Values estimated by a neural network for real and hypothetical materials (not first-principles results)

formula  space group  system  method  remark  result
a-SiO2/a-HfO2 interface with La–Ba oxide interlayer (cation ratio 75:25)  -  -  ML-r²SCAN  a learned potential made the glass; this method failed a lab check; the HfO2 is largely crystalline  ΔVt -0.889 V
GaTe  P63/mmc  substitutional P impurity at the Te site, at the allowed chemical potentials that minimize its formation energy  ML-r2SCAN+rVV10 with HSE06 band edges  further charges may be stable  formation energy with the Fermi level at midgap 0.44 eV
Ca2O6VW  P21/c  neutral W vacancy defect, at the W-rich extreme  ML-r²SCAN  -  energy of formation 2.32 eV
melt-quenched amorphous Sb59As19Ge15Sn7  -  -  ML-r2SCAN+rVV10  a learned potential made the glass  elastic modulus 37.3 GPa
TiS2/monolayer MoSe2  -  -  ML-r2SCAN+rVV10 with HSE06 band edges  this method failed a lab check  φBn 1.73 eV
Al20Ge27O9Zn4  P1  -  ML-r²SCAN  -  bulk modulus B 83 GPa
Cu(111)/monolayer GeSe  -  -  ML-r2SCAN+rVV10  -  rigid work of separation 1.21 J/m^2
Sr-terminated orthorhombic perovskite-structured SrSnO3(010) with a Cd(0001) overlayer  -  -  ML-r2SCAN+rVV10  this method failed a lab check  ideal work of separation 0.64 J/m^2